LiBaScF6 (11-24) (space group P-31c, trigonal)
functional: ML-r2SCAN
surface energy: 0.47 J/m²

La5Nb2O12 (space group C2/m, monoclinic)
functional: ML-r2SCAN
energy of formation: -3.53 eV per atom

Si8H12Br2O4 (space group P21/c), O vacancy
functional: ML-DD-RSH-CAM
remark: further charges may be stable
transition level above valence band (+1/0): 2.00 eV

TiMn2Nb2NiS8 (space group C2/m, monoclinic)
functional: ML-HSE06
estimated band gap: 0.00 eV

BaMn3Ge2 (space group P6_3/mmc, hexagonal)
functional: ML-r2SCAN
plasma frequency: 2.85 eV

Ca5Au4 (space group P2_1/c, monoclinic)
functional: ML-r2SCAN
plasma frequency: 2.75 eV

Cs3Pd8Se6 (space group C2/m)
functional: ML-r2SCAN
plasma frequency: 1.76 eV

Pb2CuO2I2 (space group I4/mmm, tetragonal)
functional: ML-r2SCAN+rVV10
mean electron mass: 1.03 electron masses